LaCaFeAs2 [I-4m2]
functional: ML-r2SCAN
plasma frequency ω$_{p}$: 1.2 eV

cubic CuCl(110) on top of cubic SrTe(100)
functional: ML-r²SCAN+rVV10 with HSE06 band edges
valence band offset ΔE$_{v}$ (positive if lower in the substrate): -0.4 eV

ZnS [F-43m], S on Zn's site
functional: ML-r²SCAN with HSE06 band edges
remark: further charges may be stable
(0/-) level relative to the valence band maximum: 2.0 eV

a-Al$_{2}$O$_{3}$-ZrO$_{2}$ (molar ratio 96.1:3.9)
functional: ML-r2SCAN
remark: a learned potential made the glass
static relative permittivity ε$_{r}$: 9

amorphous In89Mg11 oxide
functional: ML-r2SCAN
remark: a learned potential made the glass
static relative permittivity ε$_{r}$: 15

Na$_{5}$PS$_{4}$F$_{2}$ [Amm2]
functional: ML-HSE06
predicted E$_{gap}$: 3.7 eV

In$_{6}$YO$_{12}$ [R$\bar{3}$], V$_{\mathrm{In}}^{0}$, in the indium-rich limit
functional: ML-r2SCAN
defect formation energy: 6.8 eV

Ti [P6$_{3}$/mmc], dilute Ru dopant
functional: ML-r2SCAN
solution energy referenced to the solute's elemental chemical potential: -0.2 eV